Machine-learning estimates, not calculations

tungstenite (tungsten disulphide) (space group P6₃/mmc), (Si_S + Nᵢ) complex by ML-estimated HSE06 => binding energy (positive if they attract) (Si_S(0) + N_i(+1) → Si_S–N_i(+1)) 1.66 eV
zinc-blende gallium(III) phosphide, vacancy-assisted diffusion of substitutional N on P sites, +3 charge state by ML-HSE06 => migration barrier 2.29 eV
4H-silicon carbide (space group P6₃mc), (Sb_C + Oᵢ) complex by ML-HSE06 => binding energy (positive if they attract) (between neutral defects) 0.72 eV
alpha-aluminum oxide, (Ba_Al + Be_Al) complex by surrogate HSE06 (remark: shallow levels aren't counted) => transition level above valence band (0/-1) 1.79 eV
bulk 2H-tungsten diselenide, Ta hopping between interstitial positions, +2 charge state by surrogate r2SCAN => migration barrier 1.73 eV
silicon-I, (O_Si + Zn_Si) complex by estimated HSE06 => binding energy (positive if they attract) (Fermi level at mid-gap) 2.76 eV
cubic diamond (carbon), (Sn_C + Crᵢ) complex by surrogate HSE06 (remark: shallow levels aren't counted) => transition level above valence band (+2/+1) 1.73 eV
zinc-blende ZnS (space group F4̄3m), (Sn_Zn + Naᵢ) complex by ML-HSE06 => binding energy (positive if they attract) (Sn_Zn(+2) + Na_i(+1) → Sn_Zn–Na_i(+3)) -0.86 eV
tetragonal rutile stannic oxide, (W_Sn + Beᵢ) complex by ML-estimated HSE06 (remark: shallow levels aren't counted) => transition level above valence band (+3/+2) 1.76 eV
zinc-blende indium(III) phosphide (space group F4̄3m), (F_P + O_P) complex by estimated HSE06 (remark: shallow levels aren't counted) => transition level above valence band (+3/+2) 0.49 eV
Si₂N₂O (disilicon dinitride oxide) (space group Cmc2₁), (Mg_Si + Clᵢ) complex by ML-estimated HSE06 => binding energy (positive if they attract) (Fermi level at mid-gap) 1.15 eV
monoclinic ZrO2 (space group P21/c), Zn on Zr's site next to Zn on Zr's site by surrogate HSE06 => binding energy (positive if they attract) (between neutral defects) 1.38 eV
HfSiO₄ (hafnium orthosilicate) (space group I4₁/amd), (Al_Hf + Zn_Si) complex by ML-estimated HSE06 => binding energy (positive if they attract) (Al_Hf(0) + Zn_Si(+1) → Al_Hf–Zn_Si(+1)) 1.01 eV
alpha-gallium(III) nitride, (C_Ga + Gaᵢ) complex by surrogate HSE06 (remark: shallow levels aren't counted) => transition level above valence band (+1/0) 2.88 eV
α-quartz silicon dioxide, (Re_Si + Kᵢ) complex by ML-predicted HSE06 => binding energy (positive if they attract) (Re_Si(+3) + K_i(+1) → Re_Si–K_i(+4)) -1.87 eV
ZrSiO4 (space group I41/amd), interstitial Cu next to interstitial F by ML-predicted HSE06 (remark: shallow levels aren't counted) => transition level above valence band (0/-2) 5.77 eV
m-hafnia, (Ta_Hf + Cuᵢ) complex by ML-estimated HSE06 => binding energy (positive if they attract) (between neutral defects) 0.66 eV
ordered Hf₀.₅Zr₀.₅O₂ (space group Pc), (v_Hf + Oᵢ) complex, chemically ordered alloy by ML-HSE06 (remark: shallow levels aren't counted) => transition level above valence band (+2/0) 1.05 eV
cuprite (copper(I) oxide), (Mg_Cu + Si_Cu) complex by surrogate HSE06 => binding energy (positive if they attract) (Mg_Cu(0) + Si_Cu(0) → Mg_Cu–Si_Cu(0)) 0.83 eV
cubic boron arsenide (space group F4̄3m), (Hf_B + S_As) complex by ML-HSE06 => binding energy (positive if they attract) (Hf_B(+1) + S_As(-1) → Hf_B–S_As(0)) 1.46 eV
wurtzite zinc(II) oxide (space group P6₃mc), (Cu_Zn + Crᵢ) complex by surrogate HSE06 => binding energy (positive if they attract) (Cu_Zn(0) + Cr_i(+3) → Cu_Zn–Cr_i(+3)) 0.56 eV
beta-gallium(III) oxide (space group C2/m), (C_O + Ge_Ga) complex by ML-estimated HSE06 (remark: shallow levels aren't counted) => transition level above valence band (0/-1) 3.26 eV
MgO (space group Fm-3m), Re on Mg's site next to Sr on Mg's site by ML-HSE06 => binding energy (positive if they attract) (Fermi level at the conduction band's bottom) 0.3 eV
hexagonal BN, Zn on B's site next to a vacancy of B by ML-HSE06 (remark: shallow levels aren't counted) => transition level above valence band (-3/-4) 5.5 eV
2H-aluminum nitride, (Mg_Al + Nᵢ) complex by surrogate HSE06 => binding energy (positive if they attract) (Mg_Al(-1) + N_i(-1) → Mg_Al–N_i(-2)) -0.37 eV
β-silicon nitride (space group P6₃/m), (Fe_Si + v_N) complex by surrogate HSE06 => binding energy (positive if they attract) (Fe_Si(0) + v_N(+1) → Fe_Si–v_N(+1)) 1.82 eV
hexagonal lanthana (space group P3̄m1), (Nb_La + Re_La) complex by ML-predicted HSE06 => binding energy (positive if they attract) (Nb_La(-1) + Re_La(-3) → Nb_La–Re_La(-4)) 0.73 eV
rutile (titania), (Ga_Ti + Na_Ti) complex by ML-predicted HSE06 (remark: shallow levels aren't counted) => transition level above valence band (-1/-2) 0.52 eV
cubic cadmium telluride, (Na_Cd + Si_Te) complex by ML-HSE06 => binding energy (positive if they attract) (Fermi level at mid-gap) 0.25 eV
rhombohedral lithium tantalate, S hopping between interstitial positions, neutral by ML-predicted HSE06 => migration barrier 0.78 eV
2H-molybdenum disulphide (space group P6₃/mmc), (Ga_Mo + Se_S) complex by estimated HSE06 => binding energy (positive if they attract) (Ga_Mo(-1) + Se_S(0) → Ga_Mo–Se_S(-1)) 0.05 eV
diamond-cubic germanium, (C_Ge + Pd_Ge) complex by ML-HSE06 => binding energy (positive if they attract) (Fermi level at the conduction band's bottom) 0.29 eV